Estimates, from a fitted model

Each compound, then its ML-estimated smallest direct gap [eV]
Ba0.65Ca0.35SnO3: 4.20
Na2ZnP: 1.47
Sb8SiSe6S8: 1.59
Rb2Cr4CdH4O16: 3.48
Cd0.94Hg0.06Te: 1.32
Na3PtF5: 4.50
Cs2AgBiBr1.42I4.58: 2.06
LiGaGe2SO9: 6.23
RbBaAsS4: 3.04
Bi2H18I9O3N3: 2.53
MnBiClO3: 2.26
Pb0.26Sr0.74Ti0.995Mn0.005O3: 3.51
Ba12Na3Ti3SbAs12: 1.05
Ba0.4Ca0.6ZrN2: 1.94
BaTmAgSe3: 2.38
Cu0.93Cd2.1Be0.05In0.93Se4: 1.27
TlSe3: 1.24
K2HfI6: 2.62
Cu0.92Ag0.08In5S8: 1.63
Na2ZrS3: 2.82
Mg3PN: 2.17
La2Nb2O7Br2: 3.83
Sr0.41Ba1.59CoCu2S2O2: 1.57
La3HgAg3I14: 2.51